compound; symmetry; case; theory; remark; transition level above valence band (0/-1) [eV]
cubic Cs2NaErBr6; No. 225; point defect Br_i; ML-DFT-HSE06; "further charges may be stable; 4f levels left out"; 1.87
BaLi2SnSe4; I222; Sn vacancy; ML-DFT-HSE06; further charges may be stable; 1.56
tetragonal Ag2GaBSe4; No. 82; point defect V_Ag; ML-DFT-HSE06; further charges may be stable; 0.04
trigonal CaMg2(PO4)2; No. 147; point defect Li_Ca; ML-r2SCAN with HSE06 band edges; further charges may be stable; 1.87
tetragonal MgBeSn2P4; No. 82; point defect Sb_Sn; ML-DFT-HSE06; further charges may be stable; 1.79
triclinic AgP15; No. 2; point defect C_P; ML-DFT-HSE06; further charges may be stable; 0.54
monoclinic Mg3Al14O24; No. 8; point defect Ni_Mg; ML-r2SCAN with HSE06 band edges; further charges may be stable; 5.13
monoclinic Cu2CdSiSe2S2; No. 5; point defect N_Se; ML-DD-RSH-CAM; further charges may be stable; 1.19
orthorhombic Mg2GaPN4; No. 31; point defect N_i; ML-DFT-HSE06; further charges may be stable; 2.34
GaNbO4; C2/m; Nb vacancy; ML-r2SCAN with HSE06 band edges; further charges may be stable; 2.05
cubic TiFeRuSi; No. 216; point defect Ga_Si; ML-DFT-HSE06; further charges may be stable; 0.00
marcasite-type osmium diantimonide; -; point defect Se_Sb; ML-r2SCAN with HSE06 band edges; further charges may be stable; 0.92
hexagonal germanium; No. 194; point defect Sb_Ge; ML-r2SCAN with HSE06 band edges; further charges may be stable; 0.63
tetragonal cadmium silicon diarsenide; No. 122; point defect V_As; ML-DD-RSH-CAM; further charges may be stable; 0.53
monoclinic BaWTeO5F2; No. 14; point defect N_O; ML-r2SCAN with HSE06 band edges; further charges may be stable; 1.66
monoclinic Y2O2(O2); No. 12; point defect N_O; ML-DFT-HSE06; further charges may be stable; 2.80